# Properties predicted by machine learning for known or invented materials

Task: estimate the ML-r²SCAN+rVV10 result for PbN2Cl2 [P4/nmm] (at 300 K).
Answer: isotopically pure lattice thermal conductivity 0.97 W/(m K)

Task: estimate the ML-r²SCAN+rVV10 result for cubic BP(100) grown on rhombohedral TiNb3O6(11-20) (remark: this method failed a lab check).
Answer: work of separation 1.68 J/m²